crystal; symmetry; system; method; remark; result
YOF; P4/nmm; N on O's site, in the growth that favours it most; ML-r2SCAN with HSE06 band edges; further charges may be stable; defect formation energy E^f for a mid-gap Fermi level 1.30 eV
IrS2; Pnma; Ir on S's site, in the growth that favours it most; ML-r2SCAN with HSE06 band edges; further charges may be stable; defect formation energy E^f for a mid-gap Fermi level 2.36 eV
MgBeSc2O5; Pbam, #55; oxygen vacancy (V_O), at the chemical potential limit most favorable to the defect; ML-r2SCAN with HSE06 band edges; further charges may be stable; defect formation energy E^f for a mid-gap Fermi level -0.45 eV
Mn5CrFe2O15; P3m1; Tb on Mn's site, in the growth that favours it most; ML-r2SCAN with HSE06 band edges; further charges may be stable; defect formation energy E^f for a mid-gap Fermi level 3.33 eV
Cu2CdSnSe3S; Cm, #8; iridium incorporated on the tin sublattice (Ir_Sn), at the chemical potential limit most favorable to the defect; ML-r2SCAN with HSE06 band edges; further charges may be stable; defect formation energy E^f for a mid-gap Fermi level 2.29 eV
W2MoSe6; P-6m2, #187; tungsten antisite on the molybdenum site (W_Mo), at the chemical potential limit most favorable to the defect; ML-r2SCAN+rVV10 with HSE06 band edges; further charges may be stable; defect formation energy E^f for a mid-gap Fermi level -0.01 eV
RbAgIn2Te4; C2/c; Nb on Te's site; an ML model of the study of a defect (r2SCAN+rVV10, against HSE06's band edges); further charges may be stable; ΔE_f of the defect at midgap under optimal growth conditions for its formation 3.99 eV
La2HfO5; Pnma, #62; nitrogen incorporated on the oxygen sublattice (N_O), at the chemical potential limit most favorable to the defect; ML-r2SCAN with HSE06 band edges; further charges may be stable; defect formation energy E^f for a mid-gap Fermi level 1.08 eV